Surrogate-model predictions for materials that may not exist

In$_{0.1875}$Ga$_{0.8125}$As$_{0.6875}$Sb$_{0.3125}$–GaSb heterointerface, strained to InP (001) by ML-HSE06 with spin–orbit coupling (remark: this method failed a lab check) → barrier height for holes going from the first layer to the second layer -0.5 eV